Estimates for ideal, clean interfaces

{"compound": "CsCl(100) (Pm-3m) with a ZrAl3(001) (I4/mmm) overlayer", "method": "ML-predicted r2SCAN+rVV10", "remark": "this method failed a lab check: work of separation", "work of separation [J/m²]": 0.5}